amorphous titanium germanium niobium oxide (Ti₀.₆Ge₀.₃₂Nb₀.₀₈O₂.₀₄) by ML-r2SCAN+rVV10 (remark: a learned potential made the glass) → Young's modulus 90 GPa